Machine-learning estimates, not calculations

We ran estimated r2SCAN+rVV10 on Pm-3n W(110) on R-3m KPrO2(10-14) (remark: this method failed a lab check: work of separation) and found that its interface separation energy is 1.29 J/m2.

When hexagonal Ti₂AlC (0001) deposited on HfO₂ (010) (Pbca) is calculated with estimated r2SCAN+rVV10 (remark: this method failed a lab check: work of separation), the interface separation energy is 3.29 J/m2.

When cubic BaO (100) deposited on tetragonal AcOBr (001) is calculated with estimated r2SCAN+rVV10, the interface separation energy is 0.16 J/m2.

When orthorhombic TiSi (210) deposited on tetragonal Hf₃Ge₂ (110) is calculated with estimated r2SCAN+rVV10, the interface separation energy is 3.15 J/m2.

We ran estimated r2SCAN+rVV10 on hexagonal ZnO (10-10) deposited on trigonal Ag₂BaS₂ (10-11) and found that its interface separation energy is 0.8 J/m2.

When the Rh (001)/O-ended PtCoO₂ (01−11) (delafossite structure) interface is calculated with estimated r2SCAN+rVV10 (remark: this method has passed no lab check, and failed one on pairs that react), the work of interfacial separation per unit area is 2.83 J/m2.

When the Tl (0001)/RuB₂ (210) (ruthenium diboride structure) interface is calculated with estimated r2SCAN+rVV10 (remark: this method has passed no lab check, and failed one on pairs that react), the work of interfacial separation per unit area is 1.56 J/m2.

When tetragonal MoO₂ (100) deposited on B1 KI (110) is calculated with estimated r2SCAN+rVV10 (remark: this method failed a lab check: work of separation), the interface separation energy is 0.43 J/m2.